Machine-learning estimates, not calculations

4H-SiC, Bi_C-O_C pair by surrogate HSE06 → charge-neutral pair binding energy 1.65 eV
monoclinic HfO2, carbon replacing a hafnium atom next to tin at a hafnium site by ML-predicted HSE06 (remark: shallow levels aren't counted) → transition level above valence band (+1/0) 0.84 eV
anatase TiO2, Al_Ti-Sr_Ti pair by ML-HSE06 → binding energy of the complex formed via Al_Ti(-1) + Sr_Ti(-2) → Al_Ti–Sr_Ti(-3) 0.02 eV
β-Si3N4, N vacancy next to an O interstitial by ML-estimated HSE06 (remark: shallow levels aren't counted) → +2/+1 level, VBM-referenced 0.18 eV